# Machine-learning estimates for materials that may not exist

Within ML-r2SCAN+rVV10, Be24O12S15Se5Zn8 (space group P-3m1) is found to have a bulk modulus of 107 GPa. FeMoO6Y2 (space group P21/c) was studied in ML-r2SCAN+U, where its bulk modulus equals 187 GPa. B6Co9CuMn2 (space group Fmm2) was studied in ML-r²SCAN, where its bulk modulus equals 240 GPa. Within ML-r²SCAN, Al3In2Rh6V2Zr3 (space group Pmmm) is found to have a bulk modulus of 159 GPa.